formula; symmetry; system; functional; ionization energy [eV]
KLi2BO3; Pnma; (011) surface; ML-r²SCAN+rVV10; 3.85